1. PdNiGe2 (space group P21/m, no. 11): ML-r2SCAN reflectance (550 nm) 54.5 %
2. Sn3LaBa6Te2O3 (space group P4/nmm, no. 129): ML-r2SCAN+rVV10 reflectance (550 nm) 30.2 %
3. Fe6SiN (space group R-3, no. 148): ML-r2SCAN reflectance (550 nm) 53.3 %
4. In12PdSc4 (space group Im-3m, no. 229): ML-r2SCAN reflectance (550 nm) 62.0 %
5. Au8Hg8ScLa (space group I4/mmm, no. 139): ML-r2SCAN reflectance (550 nm) 66.3 %
6. SmGe3Si2 (space group P6/mmm, no. 191): ML-r2SCAN reflectance (550 nm) 64.4 %
7. La3Cr10Si2AuS (space group Pmm2, no. 25): ML-r2SCAN+rVV10 reflectance (550 nm) 49.0 %
8. Rh5La (space group P-62m, no. 189): ML-r2SCAN reflectance (550 nm) 66.2 %
9. Zn5Sc15Y4Ca12Sr4 (space group P4/mmm, no. 123): ML-r2SCAN reflectance (550 nm) 56.8 %
10. WSi12As6 (space group P-1): ML-r2SCAN reflectance (550 nm) 39.9 %
11. Pt3Mg4 (space group I4/mmm, no. 139): ML-r2SCAN reflectance (550 nm) 64.2 %
12. Zn6CuRh (space group Pmm2, no. 25): ML-r2SCAN reflectance (550 nm) 55.9 %
13. ZrCu4Cs (space group P-1, no. 2): ML-r2SCAN reflectance (550 nm) 50.9 %
14. Pd2Y5Se (space group I4/mcm, no. 140): ML-r2SCAN reflectance (550 nm) 50.6 %
15. AlZnLa (space group Pnma, no. 62): ML-r2SCAN reflectance (550 nm) 60.4 %
16. Rh2Cu2V (space group C2/m, no. 12): ML-r2SCAN reflectance (550 nm) 67.5 %
17. GaZn3Au4Sr2 (space group P-4m2, no. 115): ML-r2SCAN reflectance (550 nm) 73.2 %
18. CuIrFeTa (space group F-43m, no. 216): ML-r2SCAN reflectance (550 nm) 51.4 %
19. Pd4Zn2Al6La (space group I4/mmm, no. 139): ML-r2SCAN reflectance (550 nm) 53.2 %
20. Al2La2I (space group P63/mmc, no. 194): ML-r2SCAN+rVV10 reflectance (550 nm) 42.9 %
21. Co4CrAlLa4Ca (space group Pm-3m, no. 221): ML-r2SCAN reflectance (550 nm) 56.0 %
22. Ag5Co7Ga7V7Mg12Ba2 (space group P-62m, no. 189): ML-r2SCAN reflectance (550 nm) 56.5 %
23. Bi8Mg6SrBa (space group R-3m, no. 166): ML-r2SCAN+rVV10 reflectance (550 nm) 35.9 %
24. Sc2SiSn2Ge (space group Pm, no. 6): ML-r2SCAN reflectance (550 nm) 56.0 %